Machine-learning estimates, not calculations

surrogate r2SCAN+rVV10 run on P63/mmc PtSn(10-10) on I4/mmm TiH2(101) finished: work of separation = 1.25 J/m²
surrogate r2SCAN+rVV10 run on P4/nmm ZrSiS(001) on P-3m1 CaMg2N2(0001) (remark: this method failed a lab check: work of separation) finished: work of separation = 0.71 J/m²